Machine-learning estimates, not calculations

surrogate DFT-HSE06 gives Cd on B's site next to Zn on B's site in cubic BAs (F-43m) (remark: shallow levels aren't counted) a (0/1-) level's depth below the conduction band minimum of 1.4 eV. estimated DFT-HSE06 predicts that Al on Ge's site next to Zn on Ge's site in diamond-cubic Ge (Fd-3m) (remark: shallow levels aren't counted) has a (2-/3-) level's depth below the conduction band minimum of 0.23 eV. surrogate DFT-HSE06 gives the phosphorus–potassium complex (P_Si–K_i) in low quartz (silica) (remark: shallow levels aren't counted) a (0/2-) level's depth below the conduction band minimum of 0.37 eV. ML-DFT-HSE06 predicts that the gallium–hafnium complex (Ga_S–Hf_Zn) in cubic zinc sulfide (remark: shallow levels aren't counted) has a (1+/0) level's depth below the conduction band minimum of 0.44 eV. ML-DFT-HSE06 gives the hafnium–vacancy complex (Hf_C–V_C) in 3C-silicon carbide (F-43m, no. 216) (remark: shallow levels aren't counted) a (1+/0) level's depth below the conduction band minimum of 0.62 eV. ML-DFT-HSE06 gives the tin–chromium complex (Sn_Al–Cr_i) in aluminum arsenide (remark: shallow levels aren't counted) a (1+/0) level's depth below the conduction band minimum of 0.07 eV. ML-estimated DFT-HSE06 predicts that the barium–fluorine complex (Ba_Ga–F_i) in gallium nitride (remark: shallow levels aren't counted) has a (1+/0) level's depth below the conduction band minimum of 2.82 eV. estimated DFT-HSE06 gives the arsenic–iron complex (As_i–Fe_i) in gallium arsenide (remark: shallow levels aren't counted) a (0/1-) level's depth below the conduction band minimum of 0.28 eV. ML-DFT-HSE06 gives the niobium–zirconium complex (Nb_Hf–Zr_Hf) in orthorhombic hafnium oxide (Pca2_1, no. 29) (remark: shallow levels aren't counted) a (4-/5-) level's depth below the conduction band minimum of 0.12 eV. surrogate DFT-HSE06 gives the chlorine–copper complex (Cl_O–Cu_i) in sapphire (alumina) (remark: shallow levels aren't counted) a (3+/2+) level's depth below the conduction band minimum of 5.82 eV. ML-predicted DFT-HSE06 predicts that Ge on Ti's site next to Y on Ti's site in rutile TiO2 (P42/mnm) (remark: shallow levels aren't counted) has a (0/1-) level's depth below the conduction band minimum of 2.94 eV. estimated DFT-HSE06 predicts that the beryllium–titanium complex (Be_Hf–Ti_Zr) in monoclinic ordered Hf0.5Zr0.5O2 (Pc, no. 7) (an ordered alloy) (remark: shallow levels aren't counted) has a (2+/1+) level's depth below the conduction band minimum of 5.06 eV.